Output of a DFT surrogate for real and hypothetical materials:

formula; symmetry; system; method; remark; result
K8BaZnSe2O12; P-1; -; ML-r²SCAN; -; electron band mass 0.6 m₀
junction between SrSnO3 and LaScO3, (001) orientation, at the in-plane lattice constant of SrHfO3; -; -; an ML model of a dielectric-dependent hybrid + SOC; this method failed a lab check; E_v(first layer) - E_v(second layer) -0.6 eV
Mn on amorphous Al2O3; -; -; ML-r²SCAN; "a learned potential made the glass; this method failed a lab check"; effective gate work function φ_m,eff 4.2 eV
sodium tetrafluoroaluminate (NaAlF4); I4/mcm; (101) surface plane, from the bulk band edges; ML-r²SCAN; -; ionization potential 9.6 eV
P6/mmm YbSi2 (11-21)/Ia-3 Tm2O3 (110) interface; -; -; ML-r2SCAN+rVV10 with HSE06 band edges; "this method failed a lab check; 4f levels left out"; Schottky barrier Φ_n 1.6 eV
BaTaVO6; P21; -; ML-HSE; -; predicted E_g 4.0 eV
C12H18N8O6; P-1; -; ML-r2SCAN+U; -; predicted E_g 3.1 eV
SrCaP3O2N5; P-1; N on O's site; ML-r2SCAN with HSE06 band edges; further charges may be stable; E(−/0) - E_VBM 1.1 eV
Pm-3m ErMg (110)/P42/mnm GeO2 (100), fit 2; -; -; ML-r2SCAN+rVV10; this method failed a lab check; work of separation (WoS) 4.3 J m⁻²
monolayer antimonene on Au(110); -; -; ML-r2SCAN+rVV10 with HSE06 band edges; this method failed a lab check; Schottky barrier Φ_n 0.7 eV
R-3m Sb (0001)/Pm-3m BaSnO3 (100) interface; -; -; ML-r2SCAN+rVV10 with HSE06 band edges; this method failed a lab check; Schottky barrier Φ_n 0.2 eV
Th3NiAl3Sn2; P-62m; -; ML-r²SCAN; -; modulus of rigidity 38 GPa
Ni (111)/fluorite-type BaF2 (110); -; -; ML-r2SCAN+rVV10 with HSE06 band edges; -; Schottky barrier Φ_n 3.7 eV
Im-3m V (111)/Pnma GeS (100) interface; -; -; ML-r2SCAN+rVV10 with HSE06 band edges; this method failed a lab check; Schottky barrier Φ_n 0.6 eV
amorphous Ge45Ga44Al11 oxide; -; -; ML-r2SCAN+rVV10; a learned potential made the glass; energy of formation -2.0 eV/atom
Ga70As30 metallic glass; -; -; ML-r2SCAN+D3; a learned potential made the glass; ΔE_f -0.4 eV/atom
Au6As; C2/c; -; ML-GGA-PBEsol; -; compression modulus 135 GPa
RuAl (110)–ML Bi2Se3 interface; -; -; ML-r2SCAN+rVV10; -; rigid work of separation 3.2 J m⁻²
LaAl3(BO3)4; R32; -; ML-r²SCAN; -; high-frequency dielectric constant ε_∞ 3.2
RaSnTe2; P4/mmm; -; ML-r2SCAN+rVV10; -; electron band mass 0.15 m₀
Zr2ScMg2; I4/mmm; (105) surface plane; ML-GGA-PBEsol; -; surface energy γ 1.3 J m⁻²
a-Ga6Si19Te75; -; -; ML-r2SCAN+D3; a learned potential made the glass; ΔE_f 0.0 eV/atom
a-Ge7As15Se14S64; -; -; ML-r2SCAN+rVV10; a learned potential made the glass; Young's modulus E 12 GPa
a-Si0.96Ti0.04O1.381N0.413; -; -; ML-r²SCAN; a learned potential made the glass; ΔE_f -2.4 eV/atom